Estimated by a model fitted to DFT

We ran ML-estimated r²SCAN+rVV10 on Bi2Se3(0001) on top of Sb2Te3(0001) and found that its work of separation is 0.32 J/m².
When R-3m Bi(0001) on P-3m1 Ba5Ta4O15(0001) is calculated with ML-estimated r²SCAN+rVV10 (remark: this method failed a lab check: work of separation), the work of separation is 0.31 J/m².